Predictions of a model fitted to DFT

Within ML-DFT (r2SCAN), Tl on BeTe(110) is found to have an interface energy of 0.2 J/m².

The (100) facet of Ni3GaGe2 (No. 47) was studied in ML-DFT (r2SCAN), where its work function equals 4.8 eV.

Within ML-DFT (r2SCAN), Ti4MoNi3 (No. 123) is found to have an estimated band gap of 0.0 eV.

Within ML-r2SCAN+rVV10 with HSE06 band edges, cubic CdS (110) on a cubic ScNiSb (110) substrate is found to have a valence offset (film less substrate) of -2.1 eV.